## NaSbO<sub>3</sub>/PbZr<sub>0.75</sub>Ti<sub>0.25</sub>O<sub>3</sub> interface on SrTiO<sub>3</sub>(001)
an ML model of a dielectric-dependent hybrid + spin-orbit coupling results
remark: this method failed a lab check
CBM of the second layer relative to the first layer: 1.57 eV

## β-Al<sub>0.75</sub>In<sub>0.25</sub>GaO<sub>3</sub>/β-Al<sub>1.25</sub>In<sub>0.25</sub>Ga<sub>0.5</sub>O<sub>3</sub> interface on β-Al<sub>1.5</sub>In<sub>0.25</sub>Ga<sub>0.25</sub>O<sub>3</sub>(001)
an ML model of a dielectric-dependent hybrid + spin-orbit coupling results
remark: this method failed a lab check
CBM of the second layer relative to the first layer: 0.24 eV